| Crystal | Symmetry | Method | vt [km/s] |
|---|---|---|---|
| rhombohedral Cs3AuSe2 | R-3c, #167 | ML-r²SCAN+rVV10 | 1.037 |
| MnHfAs2 | Imm2 | ML-r²SCAN | 2.52 |
| tetragonal CrCo5Ga4 | P4/mmm, #123 | ML-r²SCAN | 3.20 |
| monoclinic LaMg11Ag | C2/m, #12 | ML-r²SCAN | 3.30 |